Neural-network predictions for real and hypothetical materials

Q: What does ML-r2SCAN + spin-orbit coupling give for ordered Ba0.5Sr0.5Pb4Se5 (P-1)?
A: The CB spin splitting is 0.0 meV.